ML estimates for real and hypothetical materials:

AuGe (Pnma, #62), Ge–Au antisite pair, charge: 0 by ML-r²SCAN → formation energy of a pair of neighbouring anti-site defects 0.8 eV
platinum carbide (PtC) (P3, #143), (10-11) face by ML-r²SCAN → work function φ 5.3 eV
Fe2AlB2 (Cmmm, #65), vacancy-mediated B self-diffusion, path: the easiest by ML-r2SCAN on a learned potential's paths → migration energy 0.7 eV
amorphous La0.7Nb0.3O1.8 on GaN by ML-r2SCAN with hybrid band edges (remark: a learned potential made the glass; this method failed a lab check) → electron tunneling barrier 1.6 eV